Estimated by a model fitted to DFT

* wurtzite AlN, Ni atom occupying an Al site next to S at a N site: estimated HSE06 energy gain upon Ni_Al(-2) + S_N(0) → Ni_Al–S_N(-2) 1.7 eV
* SiC (space group F-43m), interstitially diffusing Ti with charge +2, 3C: ML-estimated r2SCAN diffusion barrier 2.54 eV
* GaP, interstitial As [0], zinc-blende: surrogate HSE06 migration barrier 0.62 eV
* ferroelectric orthorhombic HfO2, P_O-Y_Hf complex: surrogate HSE06 (remark: shallow levels aren't counted) position of the +4/+2 level above the VBM 2.19 eV
* alpha-quartz SiO2, K on the Si site next to an extra, interstitial K atom: surrogate HSE06 binding energy (positive if they attract) (Fermi level at mid-gap) 3.07 eV
* CaF2, Si interstitial [0], fluorite-type: ML-predicted r2SCAN migration energy 0.89 eV
* bixbyite Sc2O3, complex of an aluminum atom occupying a scandium site and an iodine atom occupying an oxygen site: ML-HSE06 reaction energy gain for Al_Sc(0) + I_O(+3) → Al_Sc–I_O(+3) 1.34 eV
* sapphire (Al2O3), C at an interstitial site next to a single O interstitial: estimated HSE06 (remark: shallow levels aren't counted) 0/-1 thermodynamic level (from VBM) 4.56 eV
* cubic BN, Na_B-N_i complex: ML-predicted HSE06 reaction energy gain for Na_B(-1) + N_i(0) → Na_B–N_i(-1) 2.96 eV
* Si2N2O, interstitial Ge atoms in the -2 charge state, orthorhombic: estimated HSE06 hopping barrier for long-range diffusion 1.01 eV
* GaN (space group P63mc), Zr on interstitial sites with charge +2, wurtzite: ML-HSE06 migration barrier 1.86 eV
* Hf0.5Zr0.5O2 in hafnia's polar orthorhombic form, with Hf and Zr in alternate (001) planes, Sc-on-Hf substitution immediately neighbouring the Y_Hf substitutional defect: ML-estimated HSE06 pair binding energy (Sc_Hf(+1) + Y_Hf(+1) → Sc_Hf–Y_Hf(+2)) 0.91 eV
* zinc-blende GaAs (space group F-43m), gallium substituting for arsenic next to a nickel atom at an interstitial site: estimated HSE06 complex binding energy for total charge -1 0.73 eV
* B4 ZnO, nearest-neighbour pair of La at a site normally held by Zn and Li occupying one Zn site: ML-estimated HSE06 defect-pair binding energy for La_Zn(+1) + Li_Zn(-1) → La_Zn–Li_Zn(0) 0.64 eV
* monoclinic ZrO2, C on O's site next to a vacancy of Zr: estimated HSE06 energy gain upon C_O(-2) + v_Zr(-4) → C_O–v_Zr(-6) -1.48 eV
* InGaZnO4 (space group P2/m), Nb at a site normally held by In and Ti on the Zn sublattice on neighbouring sites, an ordered alloy: ML-estimated HSE06 Fermi-level-dependent binding energy at the valence band's top -0.92 eV